{"compound": "KDySiO4", "space_group": "Pm", "method": "ML-r²SCAN", "average electron effective mass [m₀]": 0.52}
{"compound": "ScPt2Ga2", "space_group": "No. 139", "system": "Sc vacancy migration, path: the easiest", "method": "ML-r2SCAN on a learned potential's paths", "diffusion barrier [eV]": 2.25}
{"compound": "Sc4SbTe3", "space_group": "No. 166", "method": "ML-HSE06", "predicted energy band gap [eV]": 0.00}
{"compound": "Pm-3m PrB6(111)/F-43m CdS(111)A", "method": "ML-r2SCAN+rVV10", "remark": "this method failed a lab check", "W_sep [J/m²]": 0.82}
{"compound": "BaAl3Ge2", "space_group": "No. 12", "method": "ML-r²SCAN", "plasma energy [eV]": 3.10}
{"compound": "As2Te2Se", "space_group": "No. 14", "system": "neutral missing Se atom, Se-rich", "method": "ML-r2SCAN+rVV10", "defect formation energy [eV]": 1.44}
{"compound": "CaZrGeO5", "space_group": "No. 2", "system": "Al substituting for Ge, Δμ at the growth limit of lowest defect ΔHf", "method": "ML-r2SCAN with HSE06 band edges", "remark": "further charges may be stable", "formation energy for EF in the middle of the band gap [eV]": 0.43}
{"compound": "Fm-3m PbS(110) on Cmcm InBr(010), fit 2", "method": "ML-r2SCAN+rVV10 with HSE06 band edges", "barrier height for holes going from PbS to InBr [eV]": -0.06}
{"compound": "K2Zn4Mn2Si4O15", "space_group": "Imm2", "method": "ML-r2SCAN+U and HSE06", "electronic dielectric constant": 2.69}
{"compound": "Ga0.8125In0.1875As/AlP0.375As0.625 heterojunction, pseudomorphic on GaAs0.5625P0.4375(001)", "method": "ML-HSE06+SOC", "remark": "this method failed a lab check", "barrier height for holes going from In0.1875Ga0.8125As to AlAs0.625P0.375 [eV]": 0.91}
{"compound": "CuAlAt2Br2", "space_group": "No. 5", "method": "ML-HSE06", "predicted energy band gap [eV]": 3.11}
{"compound": "Fe8Au6Ga", "space_group": "No. 148", "system": "neutral missing Fe atom, Fe-rich", "method": "ML-r²SCAN", "defect formation energy [eV]": 0.81}